## Sc3Ta2GeB2 (Fmm2, orthorhombic)
ML-r²SCAN results
energy of formation: -0.6 eV per atom

## Al(111) on NaF(001)
ML-r2SCAN+rVV10 with HSE06 band edges results
electron barrier: 2.6 eV